Formula  Space group  Case  Functional  Remark  Transition level above valence band (+1/0) [eV]
SnTe3O8  Ia-3  F dopant on a Te site (F_Te)  ML-DFT-HSE06  further charges may be stable  1.69